Estimates, from a fitted model

Columns: ML-estimated energy gap [electron volts]; ML-estimated volume per atom [Å³]
Al0.67Ga0.33As (P6_3mc, no. 186): 2.18, 22.7
CuNaS3Zr: 1.51, 19.49
Eu2MnP2: 0.59, 24.0
Sr3La3B2N7: 2.42, 16.79
Cs2WO0.6Cl5.4: 1.24, 29.7
SrTbB5Se10: 2.17, 22.3
LiGa0.4B0.6S2: 3.87, 17.65
GdV3Pb3O12: 2.75, 14.92